Output of a DFT surrogate for known or invented materials (not first-principles results).

crystal; space group; method; Poisson ratio (ν)
Nb2GeC; P63/mmc; ML-r2SCAN; 0.279